Calculated results with some random noise added

crystal; space group; system; functional; remark; result
α-quartz SiO₂; -; nitrogen–boron complex (NO–BSi); approximate hybrid DFT (HSE06); -; E_bind ((B_Si-N_O)²⁻ from B_Si¹⁻ + N_O¹⁻, isolated defects minus complex) -1.55 eV
ferroelectric orthorhombic HfO₂; -; zirconium–fluorine complex (ZrHf–FO); approximate hybrid DFT (HSE06); some electrons of F_O–Zr_Hf(-3) may be the host's own; E_bind ((F_O-Zr_Hf)³⁻ from F_O¹⁻ + Zr_Hf¹⁻ + e⁻, isolated defects minus complex) 1.39 eV
β-Ga₂O₃; -; gallium-vacancy-assisted migration of gallium-site hafnium, q = -2; approximate hybrid DFT (HSE06); r2SCAN's barrier changed by -0.35 eV from the smaller supercell to the larger, so it may not be converged in the cell's size; energy barrier for migration along [0 1 0] 2.76 eV
hexagonal La₂O₃; No. 164; vacancy–yttrium complex (VO–YLa); approximate hybrid DFT (HSE06); -; E(1+/0) - E_VBM 4.07 eV
diamond cubic Si; -; tin-vacancy complex (VSi–SnSi); approximate hybrid DFT (HSE06); -; E_bind (neutral defects, isolated defects minus complex) 1.25 eV
4H-SiC; -; hydrogen–gallium complex (Hᵢ–Ga_Si); approximate hybrid DFT (HSE06); -; E_bind (neutral defects, isolated defects minus complex) 2.71 eV
β-Si3N4; P63/m; Mg on Si's site next to O on N's site; approximate hybrid DFT (HSE06); -; E_bind ((Mg_Si-O_N)⁰ from Mg_Si¹⁻ + O_N¹⁺, isolated defects minus complex) 1.8 eV
2H-AlN; -; zirconium–oxygen complex (ZrAl–ON); approximate hybrid DFT (HSE06); -; E_bind ((O_N-Zr_Al)¹⁻ from O_N¹⁻ + Zr_Al⁰, isolated defects minus complex) 1.01 eV
zincblende ZnSe; No. 216; hydrogen–lithium complex (Hᵢ–Li_Zn); approximate hybrid DFT (HSE06); -; E_bind ((Li_Zn-Hᵢ)⁰ from Li_Zn¹⁻ + Hᵢ¹⁺, isolated defects minus complex) 0.51 eV
hexagonal GaN; -; vacancy–sulfur complex (VGa–SN); approximate hybrid DFT (HSE06); S_N–v_Ga can rearrange into a lower defect; E(1-/2-) - E_VBM 1.5 eV
cubic In₂O₃; -; vacancy–hafnium complex (VO–HfIn); approximate hybrid DFT (HSE06); -; E_CBM - E(2+/1+) 0.61 eV
WSe2; P63/mmc; K migration by the interstitial mechanism, bulk 2H, charge +1; approximate hybrid DFT (HSE06); r2SCAN's barrier changed by -0.31 eV from the smaller supercell to the larger, so it may not be converged in the cell's size; E_m in the (0 0 1) plane 1.54 eV